Within ML-r2SCAN, AlHfRu2 (P4/mmm) is found to have a bulk modulus of 212 GPa.
Within ML-r2SCAN+rVV10, Rb3S2F (R-3c) is found to have a hole effective mass of 5.4 m_e.
Zr0.43Y0.32Hf0.25O0.736N0.736 glass was studied in ML-r2SCAN with HSE06's shift (remark: a learned potential made the glass; this method failed a lab check), where its estimated optical band gap (Tauc) equals 3.11 eV.
Within ML-r2SCAN+rVV10, Y7Al2Te2 (Imm2) is found to have a bulk modulus of 59 GPa.
Within ML-r2SCAN+rVV10, amorphous Ge38Hf35Ga27 oxide (remark: a learned potential made the glass) is found to have a mass per unit volume of 6.26 g/cm³.
the AgNbO3–PbTiO3 heterointerface, coherently strained to (001)-oriented SrTiO3 was studied in an ML model of a dielectric-dependent hybrid with spin–orbit coupling (remark: this method failed a lab check), where its valence-band edge of the first layer above that of the second layer equals -0.23 eV.
the GaZr6O(40-41) surface (R-3) was studied in ML-r2SCAN, where its workfunction equals 3.58 eV.
Within an ML model of a learned potential, (SiO2)0.758(Y2O3)0.205(Ta2O5)0.037 glass is found to have a density (d) of 3.58 g/cm³.
YGa4Ti5 (Pmmm) was studied in ML-r2SCAN, where its ωp equals 3.08 eV.
Within ML-r2SCAN, Ca7La5Si7Ge12Pd2 (P4/nmm) (remark: without LO-TO splitting) is found to have a highest optical phonon frequency at Γ of 389 cm⁻¹.
Within ML-r2SCAN+rVV10, a Ta (110) coating on BeAl2O4 (101) (olivine type) (remark: this method failed a lab check) is found to have a work of separation W_sep of 2.04 J/m².
the cubic NaCl (100)/half-Heusler LiAlSi (110) heterojunction was studied in ML-r2SCAN+rVV10 with HSE06 band edges, where its valence-band edge of the film above that of the substrate equals -4.82 eV.
the Pt2YSi(101) surface (Pnma) was studied in ML-RPBE, where its ΔE_H (RPBE) equals -0.41 eV.
BaAl4S7 (Pmn21) was studied in ML-r2SCAN, where its formation energy equals -1.50 eV per atom.
MoNa5O5 (C2/m) was studied in ML-HSE06, where its estimated bandgap equals 1.50 eV.
Sr2AuRh6Si4 (R-3m) was studied in ML-r2SCAN, where its bulk modulus equals 134 GPa.
Within ML-r2SCAN, In13Mg3 (P21212) is found to have an estimated bandgap of 0.00 eV.
BiAg2GeO5 (P-3) was studied in ML-r2SCAN+rVV10, where its formation energy equals -0.99 eV per atom.
Within ML-rev-vdW-DF2, PtAs2S6 (C2/m) is found to have a formation energy of -0.15 eV per atom.
Within ML-r2SCAN, a NbTe2/6H-SiC (0001) Schottky contact is found to have an interfacial energy per unit area (γ_int) of 1.71 J/m².
Within ML-r2SCAN, a crystalline Ir3AlC4/amorphous HfO2 stack (remark: a learned potential made the glass) is found to have a W_sep (unrelaxed) of 2.35 J/m².
Within ML-HSE06, the (11-20) surface of Rb4CaCl6 (R-3c) (from the bulk band edges) is found to have a VBM depth below vacuum of 6.94 eV.
tetragonal LaCuOSe (102) with a defect chalcopyrite ZnAl2Te4 (100) overlayer was studied in ML-r2SCAN+rVV10 (remark: this method failed a lab check), where its work of separation W_sep equals 0.34 J/m².
Within ML-r2SCAN+rVV10 with HSE06 band edges, a Sb (0001) coating on LaScO3 (010) (orthorhombic perovskite type) is found to have a barrier height ΦBn of 2.94 eV.